Surrogate-model predictions

Compound, Theory, Remark, Interface separation energy [J m-2]
Ti3Al(0001)/PdGa(110) junction, ML-predicted r2SCAN+rVV10, -, 3.6
TiIr3(110)/YPt2(110) junction, ML-predicted r2SCAN+rVV10, -, 4.7
PtGeSe(010)/SnSe(010) [Cmcm] junction, ML-predicted r2SCAN+rVV10, -, 0.5
LiI(111)/cubic GeTe(110) junction, ML-predicted r2SCAN+rVV10, -, 0.3
LaZn5(10-10)/SrMoO4(101) junction, ML-predicted r2SCAN+rVV10, this method failed a lab check: work of separation, 0.9
Li(110)/AlB2-type YSi2(10-11) junction, ML-predicted r2SCAN+rVV10, -, 1.5
Ag2GeS3(110)/Ca3PN(100) junction, ML-predicted r2SCAN+rVV10, -, 1.5
TiC(100)/NaHF2(11-20) junction, ML-predicted r2SCAN+rVV10, this method failed a lab check: work of separation, 0.7
ScGe(010)/tetragonal PbTiO3(210) junction, ML-predicted r2SCAN+rVV10, this method failed a lab check: work of separation, 2.1
DyH2(111)/CoF2(100) junction, ML-predicted r2SCAN+rVV10, this method failed a lab check: work of separation, 2.1
SnO2(100)/MgWO4(010) junction, ML-predicted r2SCAN+rVV10, -, 0.7
BaSe(100)/GeS(001) junction, ML-predicted r2SCAN+rVV10, -, 0.3